Surrogate-model predictions

When Sb in place of one Si atom paired with Zn in place of one C atom in 4H-SiC (space group P63mc) is calculated with ML-predicted HSE06, the binding energy with the Fermi level at the valence band's top is -0.13 eV.